Learned estimates of DFT results (not first-principles results):

CdHgMg2Se4 (No. 121), samarium dopant on a magnesium site by ML-hybrid DFT (HSE06) (remark: further charges may be stable; 4f levels left out) → charge-state transition level (+/0) referenced to the VBM 1.97 eV
Ge₃O₈Sn (Immm), Cl(O) defect by ML-hybrid DFT (HSE06) (remark: further charges may be stable) → charge-state transition level (+/0) referenced to the VBM 3.28 eV
In₂STe (P3m1), F(Te) defect by ML-hybrid DFT (HSE06) (remark: further charges may be stable) → charge-state transition level (+/0) referenced to the VBM 0.71 eV
Al4(P2S6)3 (C2), As on S's site by ML-hybrid DFT (HSE06) (remark: further charges may be stable) → charge-state transition level (+/0) referenced to the VBM 1.12 eV
Bi₂O₁₁Ra₆ (P1), vanadium substitutional on Ra by ML-r²SCAN with HSE06 band edges (remark: further charges may be stable) → charge-state transition level (+/0) referenced to the VBM 2.33 eV
AsCdGeP₁₇Ra₂ (Cc), Ge(Cd) defect by ML-r²SCAN with HSE06 band edges (remark: further charges may be stable) → charge-state transition level (+/0) referenced to the VBM 0.78 eV
O₁₂P₂WZr₂ (Pbcn), Cl(O) defect by ML-r²SCAN with HSE06 band edges (remark: further charges may be stable) → charge-state transition level (+/0) referenced to the VBM 3.74 eV
CdGaNO (Pca2₁), In(Cd) defect by ML-hybrid DFT (HSE06) (remark: further charges may be stable) → charge-state transition level (+/0) referenced to the VBM 1.64 eV
ClCuGeSb (R3m), Ge(Cu) defect by ML-r²SCAN with HSE06 band edges (remark: further charges may be stable) → charge-state transition level (+/0) referenced to the VBM 0.74 eV
MgO₄Zn₃ (Cm), N(O) defect by ML-hybrid DFT (HSE06) (remark: further charges may be stable) → charge-state transition level (+/0) referenced to the VBM 0.47 eV
SnO (Fm-3m), Ga on Sn's site by ML-PBE0 (remark: further charges may be stable) → charge-state transition level (+/0) referenced to the VBM 0.25 eV
BaCd₂O₃ (P3̄m1), Si(Cd) defect by ML-hybrid DFT (HSE06) (remark: further charges may be stable) → charge-state transition level (+/0) referenced to the VBM 2.26 eV
Ba₂F₁₀Mg₃ (C2/m), vanadium substitutional on Mg by ML-DD-RSH-CAM (remark: further charges may be stable) → charge-state transition level (+/0) referenced to the VBM 7.04 eV
BN (No. 194), copper dopant on a boron site by ML-PBE0 (remark: further charges may be stable) → charge-state transition level (+/0) referenced to the VBM 0.82 eV
CaF₂Ge₂O₇Y₂ (P1̄), Ag(Ca) defect by ML-hybrid DFT (HSE06) (remark: further charges may be stable) → charge-state transition level (+/0) referenced to the VBM 0.84 eV
HfO₄Ti (P2/c), Al(Ti) defect by ML-r²SCAN with HSE06 band edges (remark: further charges may be stable) → charge-state transition level (+/0) referenced to the VBM 0.74 eV
CSi (R3m), N(Si) defect by ML-r²SCAN with HSE06 band edges (remark: further charges may be stable) → charge-state transition level (+/0) referenced to the VBM 1.50 eV
Ag₂HgSSnTe₃ (Cm), I(Te) defect by ML-r²SCAN+rVV10 with HSE06 band edges (remark: further charges may be stable) → charge-state transition level (+/0) referenced to the VBM 0.48 eV
β-O₃Te, Hᵢ defect by ML-r²SCAN with HSE06 band edges (remark: further charges may be stable) → charge-state transition level (+/0) referenced to the VBM 2.91 eV
GePSe (C2/m), P vacancy by ML-hybrid DFT (HSE06) (remark: further charges may be stable) → charge-state transition level (+/0) referenced to the VBM 0.30 eV
Bi₂Hf₂PdRu (I4̄2d), Sn(Bi) defect by ML-r²SCAN with HSE06 band edges (remark: further charges may be stable) → charge-state transition level (+/0) referenced to the VBM 0.02 eV
Ca₂GeO₄ (Fd3̄m), Oᵢ defect by ML-r²SCAN with HSE06 band edges (remark: further charges may be stable) → charge-state transition level (+/0) referenced to the VBM 1.09 eV
InNb₃O₈ (P2₁/m), V(O) defect by ML-hybrid DFT (HSE06) (remark: further charges may be stable) → charge-state transition level (+/0) referenced to the VBM 1.73 eV
InMg₂N₄P (Pmn2₁), Mn(In) defect by ML-DD-RSH-CAM (remark: further charges may be stable) → charge-state transition level (+/0) referenced to the VBM 0.56 eV